According to ML-r2SCAN+rVV10 and r2SCAN, BaP (P-62m) has a largest shear thickness coupling k2 of 0.6 %.
At the ML-r2SCAN level, Sr₈TaNO₁₀ (C2) shows a largest shear thickness coupling k2 of 1.9 %.
At the ML-r2SCAN and HSE06 level, Na₂ZnGeSe₄ (I-4) shows a largest shear thickness coupling k2 of 21.7 %.
At the ML-r2SCAN and HSE06 level, La₁₅BiO₂₄ (C2) shows a largest shear thickness coupling k2 of 1.0 %.
According to ML-r2SCAN, BiHfTaO₆ (P4₂nm) has a largest shear thickness coupling k2 of 0.5 %.
At the ML-r2SCAN level, BeCdSi₂P₄ (I-4) shows a largest shear thickness coupling k2 of 0.0 %.
At the ML-r2SCAN level, Li₆AsS₅At (P1) shows a largest shear thickness coupling k2 of 4.9 %.
At the ML-r2SCAN+rVV10 and r2SCAN level, MgCaTe₂ (R3m) shows a largest shear thickness coupling k2 of 4.0 %.
According to ML-r2SCAN+rVV10 and r2SCAN, W₃MoO₂S₆ (P-6m2) has a largest shear thickness coupling k2 of 0.1 %.
According to ML-r2SCAN, BeCdGe₂N₄ (I-4) has a largest shear thickness coupling k2 of 1.4 %.
According to ML-r2SCAN, polonium dioxide (PoO₂) (Ima2) has a largest shear thickness coupling k2 of 27.7 %.
According to ML-r2SCAN, scandium tantalate (ScTaO₄) (I4₁md) has a largest shear thickness coupling k2 of 0.1 %.